Surrogate-model predictions

Fm-3m Ag(110) on P213 PtAl(110)
functional: ML-r2SCAN+rVV10
work of interfacial separation: 2.38 J/m²

YB₄ (100) [P4/mbm]/Pt₂Si (101) [I4/mmm]
functional: ML-r2SCAN+rVV10
work of interfacial separation: 3.01 J/m²

FePt (101) [P4/mmm]/NbSi₂ (101̄0) [P6₂22]
functional: ML-r2SCAN+rVV10
work of interfacial separation: 3.63 J/m²

Pm-3m CoAl(110) on Fm-3m LiBr(100)
functional: ML-r2SCAN+rVV10
remark: this method failed a lab check: work of separation
work of interfacial separation: 0.33 J/m²

Co (110) [Fm3̄m]/Cr₂O₃ (0001) [R3̄c]
functional: ML-r2SCAN+rVV10
remark: this method failed a lab check: work of separation
work of interfacial separation: 2.24 J/m²

ZrAl₃ (101) [I4/mmm]/KBiS₂ (101̄4) [R3̄m]
functional: ML-r2SCAN+rVV10
remark: this method failed a lab check: work of separation
work of interfacial separation: 1.54 J/m²

Ta₂Te₃ (201̄) [C2/m]/GaN (112̄0) [P6₃mc]
functional: ML-r2SCAN+rVV10
remark: this method failed a lab check: work of separation
work of interfacial separation: 0.35 J/m²

SrPd₅ (0001) [P6/mmm]/ThTe (110) [Pm3̄m]
functional: ML-r2SCAN+rVV10
work of interfacial separation: 3.44 J/m²

LaSe (100) [Fm3̄m]/ThOTe (001) [P4/nmm]
functional: ML-r2SCAN+rVV10
remark: this method failed a lab check: work of separation
work of interfacial separation: 0.93 J/m²

LaSn₃ (110) [Pm3̄m]/Cr₂AlC (0001) [P6₃/mmc]
functional: ML-r2SCAN+rVV10
work of interfacial separation: 3.16 J/m²

PbClF (001) [P4/nmm]/CaTe (100) [Fm3̄m]
functional: ML-r2SCAN+rVV10
work of interfacial separation: 0.26 J/m²

K (110) in contact with Ti-terminated Ti₃SiC₂ (0001)
functional: ML-r2SCAN+rVV10
remark: this method has passed no lab check, and failed one on pairs that react
work of separation (WoS): 0.83 J/m²

R-3c AlF3(0001) on Pnma PbBr2(001)
functional: ML-r2SCAN+rVV10
work of interfacial separation: 0.33 J/m²

V₈N (100) [P4₂/mnm]/Sr₃Sn₂O₇ (100) [Cmcm]
functional: ML-r2SCAN+rVV10
remark: this method failed a lab check: work of separation
work of interfacial separation: 1.6 J/m²

Ti₃AlN (110) [Pm3̄m]/CuGaS₂ (101) [I4̄2d]
functional: ML-r2SCAN+rVV10
remark: this method failed a lab check: work of separation
work of interfacial separation: 2.95 J/m²

Ti₂AlN (0001) [P6₃/mmc]/VH₂ (111) [Fm3̄m]
functional: ML-r2SCAN+rVV10
work of interfacial separation: 4.64 J/m²

Pnma TiB(001) on I4/mmm Pt2Si(112)
functional: ML-r2SCAN+rVV10
work of interfacial separation: 3.71 J/m²

Cd (101̄0) [P6₃/mmc]/Mo₂N (100) [I4₁/amd]
functional: ML-r2SCAN+rVV10
work of interfacial separation: 2.1 J/m²

Cmmm Ta5B6(010) on Fm-3m ZrC(100)
functional: ML-r2SCAN+rVV10
work of interfacial separation: 3.53 J/m²

Ni₃N (112̄1) [P6₃22]/Nb₂₁S₈ (110) [I4/m]
functional: ML-r2SCAN+rVV10
work of interfacial separation: 4.47 J/m²

HgCdO₂ (100) [C2/m]/V₂O₅ (001) [P2₁/m]
functional: ML-r2SCAN+rVV10
work of interfacial separation: 0.55 J/m²

Hf₂Si (001) [I4/mcm]/Ti₂O (101̄0) [P3̄m1]
functional: ML-r2SCAN+rVV10
work of interfacial separation: 4.19 J/m²

Na(110) on Nb2C(01−12) (anti-CdI2 structure)
functional: ML-r2SCAN+rVV10
remark: this method has passed no lab check, and failed one on pairs that react
work of separation (WoS): 1.13 J/m²

P63/mmc Ru(10-11) on Fm-3m LuN(100)
functional: ML-r2SCAN+rVV10
remark: this method failed a lab check: work of separation
work of interfacial separation: 2.25 J/m²

Pnma Ni3B(011) on P63/mmc Ta2GaC(0001)
functional: ML-r2SCAN+rVV10
work of interfacial separation: 5.36 J/m²

V₆Si₅ (010) [Ibam]/FePt (101) [P4/mmm]
functional: ML-r2SCAN+rVV10
work of interfacial separation: 4.17 J/m²

TiAl (101) in contact with ZnTiO₃ (0001)
functional: ML-r2SCAN+rVV10
remark: this method failed a lab check: a work of adhesion's change between two substrates
work of separation (WoS): 1.76 J/m²

YSi (010) [Cmcm]/MgAl₂C₂ (0001) [P3̄m1]
functional: ML-r2SCAN+rVV10
remark: this method failed a lab check: work of separation
work of interfacial separation: 1.43 J/m²

Zr (101̄1) [P6₃/mmc]/TmAu (100) [Pm3̄m]
functional: ML-r2SCAN+rVV10
work of interfacial separation: 3.17 J/m²

ZnRh₂O₄ (100) [Fd3̄m]/Ba₂PdF₆ (100) [Cmce]
functional: ML-r2SCAN+rVV10
work of interfacial separation: 1.46 J/m²

C2/c GdNbO4(010) on I41/amd HfSiO4(110)
functional: ML-r2SCAN+rVV10
work of interfacial separation: 1.11 J/m²

Sr(111) on CaF2(111) (fluorite structure)
functional: ML-r2SCAN+rVV10
remark: this method failed a lab check: a work of adhesion's change between two substrates
work of separation (WoS): 0.34 J/m²